These calculated values have been blurred a little, so none is exact

{"formula": "BN", "sg": "F-43m", "case": "single B vacancy directly beside one Mg atom in place of a host B atom", "xc": "approximate HSE06", "remark": "Mg_B–v_B can rearrange into a lower defect", "-2/-3 ionization level above the VBM [eV]": 2.54}
{"formula": "alpha-quartz SiO2", "sg": "P3221", "case": "single N atom replacing O and a single C atom replacing O on neighbouring sites", "xc": "approximate HSE06", "remark": "C_O–N_O(-1) has rearranged away from the named sites; C_O–N_O(-1) may not be converged; C_O–N_O(-3) may not be converged", "transition level above valence band (-1/-3) [eV]": 6.8}
{"formula": "CaF2", "sg": "Fm-3m", "case": "Hf_i in the +2 charge state, fluorite-type, unpaired electrons: 2", "xc": "approximate r2SCAN", "hopping barrier for long-range diffusion (in all three dimensions) [eV]": 2.74}
{"formula": "MoS2", "sg": "P63/mmc", "case": "interstitial F diffusion, bulk 2H, charge -1", "xc": "approximate r2SCAN", "remark": "r2SCAN's barrier changed by -0.11 eV from the smaller supercell to the larger, so it may not be converged in the cell's size", "diffusion barrier (within the (0 0 1) plane) [eV]": 1.67}
{"formula": "w-AlN", "case": "Zr on the Al sublattice directly beside the O_N substitutional defect", "xc": "approximate HSE06", "+1/0 thermodynamic level below the CBM [eV]": 1.32}
{"formula": "monoclinic HfO2", "sg": "P21/c", "case": "Zr_Hf-O_i complex", "xc": "approximate HSE06", "E_B (neutral) [eV]": 0.3}
{"formula": "beta-SiC", "case": "carbon replacing a silicon atom paired with an extra, interstitial hydrogen atom", "xc": "approximate HSE06", "binding energy (positive if they attract) (between neutral defects) [eV]": 1.68}
{"formula": "hafnon, HfSiO4", "case": "N substituting for O beside B replacing a Si atom", "xc": "approximate HSE06", "remark": "B_Si–N_O(+1) has rearranged away from the named sites", "transition level above valence band (+3/+1) [eV]": 1.39}
{"formula": "bixbyite In2O3", "case": "aluminum atom occupying an indium site paired with a molybdenum atom occupying an indium site", "xc": "approximate HSE06", "binding energy of the pair in charge state +1 [eV]": 0.08}
{"formula": "monoclinic ZrO2", "sg": "P21/c", "case": "nearest-neighbor pair of an O vacancy and a vacancy on the O site", "xc": "approximate HSE06", "(+2/+1) level measured from the valence band maximum [eV]": 3.86}
{"formula": "zinc-blende GaAs", "case": "1NN complex of an extra H atom between lattice sites with Cu occupying one Ga site", "xc": "approximate HSE06", "E_B (neutral) [eV]": 1.92}
{"formula": "alpha-Al2O3", "sg": "R-3c", "case": "complex of a single Ti atom replacing Al and La at a site normally held by Al at nearest-neighbour separation", "xc": "approximate HSE06", "ε(-1/-2) measured down from the conduction band edge [eV]": -0.01}